These notes report only estimates from a machine-learned model of what the named methods would give, not calculations or measurements. Some random noise has been added.

Applied to silicon with Fe on a host lattice site sitting right next to an interstitial O atom, ML-predicted HSE06 gives the pair stabilization energy (energy saved by combining two neutral defects into a neutral complex) as 0.61 eV.
In ML-predicted HSE06, the binding energy of the added interstitial associated with the Ta_i defect trapped by the Mg3V complex in silicon (remark: all defects neutral) is 2.3 eV.
Turning to SiGe, ordered as zinc blende (the real alloy is random) containing Pd at an interstitial site and P at a site normally held by Si as nearest neighbours, the ML-predicted HSE06 binding energy (cost of moving the two defects far apart, all species neutral) amounts to about 0.4 eV.
If ML-predicted HSE06 is used for a pair of adjacent defects in Si (Fd-3m) comprising a single vacancy and Ca on a host lattice site, the resulting defect-pair binding energy (all species neutral, positive for attraction) is 3.46 eV.
The neutral-interstitial binding energy for the defect in germanium made by adding interstitial Mo to a monovacancy with four Bi substituted in its first shell, according to ML-predicted HSE06, is about 1.08 eV.
In the ML-predicted HSE06 description of the complex formed when the N interstitial joins the vacancy-centred Sb3V cluster in germanium (remark: all defects neutral), the interstitial-to-cluster binding energy is 1.5 eV.
In this work, the incremental binding energy (separate cluster and interstitial minus the combined complex, all neutral) for an extra Pd atom between lattice sites added to a dopant-vacancy complex of composition Ga4V in Si (Fd-3m) at the ML-predicted HSE06 level is 2.53 eV.
Question: For the complex formed when an extra Ni atom between lattice sites joins a vacancy decorated with two Te on adjacent substitutional sites in germanium, what is the trap binding energy (last interstitial only, all species neutral, positive if trapped) in ML-predicted HSE06? Answer: 2.4 eV.
In ML-predicted HSE06, the incremental binding energy (separate cluster and interstitial minus the combined complex, all neutral) associated with an extra Na atom between lattice sites added to the vacancy-centred C4V cluster in Ge (Fd-3m) is about 3.7 eV.
[ML-predicted HSE06] The defect-pair binding energy for the 1NN complex of the Pt interstitial with N occupying one Si site in Si (remark: all defects neutral) is about 1.4 eV.
The entry for a vacant Ge site and Y on the Si sublattice on neighbouring sites in SiGe, ordered as zinc blende (the real alloy is random) records the ML-predicted HSE06 pair binding energy (energy of the isolated neutral defects minus that of the neutral pair) as 3.07 eV.
The entry for the S_i defect bound to a monovacancy with one Zn substituted in its first shell in Si (remark: all defects neutral) records the ML-predicted HSE06 incremental interstitial binding energy as about 5.37 eV.
ML-predicted HSE06 | the first-neighbour pair formed by interstitial Fe and substitutional Li on the Ge site in SiGe, ordered as zinc blende (the real alloy is random) | binding energy (neutral pair relative to its separate neutral parts, positive if bound) | 3.6 eV
Here the pair stabilization energy (energy saved by combining two neutral defects into a neutral complex) for the first-neighbour pair formed by a substitutional B atom and Br occupying one Si site in silicon is given by ML-predicted HSE06 as 1.9 eV.
If ML-predicted HSE06 is used for interstitial Ta paired with Y on the Si sublattice at nearest-neighbour distance in Si (remark: all defects neutral), the resulting defect-defect binding energy is 2.8 eV.
Our ML-predicted HSE06 estimate of the defect-pair binding energy for Ge (Fd-3m) with a substitutional N atom sitting right next to the Br-on-Ge substitution (remark: all defects neutral) is 2.3 eV.
Applied to an extra Fe atom between lattice sites held at the vacancy-dopant cluster Ga2V in silicon (remark: all defects neutral), ML-predicted HSE06 gives the incremental interstitial binding energy as 2.3 eV.
